Machine-learning estimates for possibly hypothetical materials (not first-principles results)

ML-r²SCAN run on Ni3Al3Th2Ge4 (space group I4/mmm) finished: resistivity at 300 K = 29.1 μΩ cm